Estimated by a model fitted to DFT

Interstitial Fe atoms [+1] in AlN (P63mc) (wurtzite) was studied in ML-predicted r2SCAN, where its kinetic barrier to long-range diffusion equals 1.22 eV.
The first-neighbour pair formed by the Mn_i defect and Lu on the Hf sublattice in baddeleyite-type HfO2 was studied in ML-predicted HSE06 (remark: shallow levels aren't counted), where its +3/+2 thermodynamic level (from VBM) equals 1.69 eV.
Within ML-estimated HSE06, I substituting for As beside B on the Ga site in CuAu-type InGaAs2 (an ordered alloy) is found to have a binding energy evaluated at mid-gap of -0.05 eV.
Within ML-predicted HSE06, beryllium replacing a silicon atom next to a Fe_i interstitial in α-quartz SiO2 (P3221) is found to have a E_B (neutral) of 5.84 eV.
The Y_Ga substitutional defect in the first coordination shell of the W-on-Ga substitution in β-Ga2O3 was studied in ML-HSE06, where its pair binding energy (W_Ga(+3) + Y_Ga(0) → W_Ga–Y_Ga(+3)) equals 0.04 eV.
The V_N-Cr_i complex in zinc-blende BN was studied in ML-HSE06 (remark: shallow levels aren't counted), where its (+1/0) level measured from the valence band maximum equals 3.46 eV.
Ag on W's site next to Ag on W's site in 2H-WSe2 (P63/mmc) was studied in estimated HSE06, where its binding energy (positive if they attract) (Ag_W(-1) + Ag_W(0) → Ag_W–Ag_W(-1)) equals 1.07 eV.
One S atom in place of a host C atom in the first coordination shell of one F atom in an interstitial position in 3C-SiC (F-43m) was studied in ML-predicted HSE06, where its binding energy for E_F pinned at the conduction band's bottom equals 1.11 eV.